Estimates, from a fitted model

For each compound: ML-estimated volume per atom [Å³]; ML-estimated coefficient of linear thermal expansion [10⁻⁶/K]; ML-estimated T_m [K]; ML-estimated bulk modulus [GPa]; ML-estimated highest phonon frequency [cm⁻¹]
Br1 Ce1 O4 Ta1 15.59 11.0 1783 89 789
Na3In4Ni8 (space group P63mc) 16.16 18.1 1129 85 267
Ba1 Cl1 O11 Zn2 15.37 21.9 776 40.2 1190
Ag3 Ca1 I6 O18 15.58 24.3 711 32.2 810
Y3TlCr8Te3S26 21.6 10.6 1186 42.4 432
Ba2DySb0.96P0.04O6 14.93 7.9 2418 149 776
F18 Ir1 Ni3 Sr4 13.30 14.8 1176 68 595
FeC2H2O10 (space group #2) 12.48 26.6 361 14.8 2572
O18 S6 Tl2 Zn3 14.15 17.9 850 34.2 1127
I9 Sb3 Se3 Yb2 36.5 22.4 781 18.5 200
C4 Cu1 Hg1 N4 O4 15.72 15.7 576 19.6 2367
As1 Pd1 16.76 13.7 993 120 229
Fe1 H1 Na5 O4 (space group #62) 13.48 22.0 994 44.8 1320
Ba1 Ce1 F1 O6 Si2 14.01 8.8 1799 98 1038
Fe1 H2 Na1 O6 P2 11.72 15.8 860 47.7 1991
Bi1 Co2 Li1 O4 12.20 13.7 1336 78 681
Mo9 S11 19.45 11.2 1385 63 420
Ba2 Dy1 S6 Sb1 26.4 12.9 1465 52 380
YbSi2Ni2 14.78 12.3 1706 136 405
Cl1 Dy1 Fe2 O4 13.84 9.9 1670 108 702
Na2CdCl4 24.5 29.2 782 24.2 257
Ge1 Ho1 Ru1 18.20 10.8 1930 132 255
Rh6 Si1 Sn4 16.39 11.7 1607 162 343
As0.03P2.97W5 14.35 7.5 2189 283 460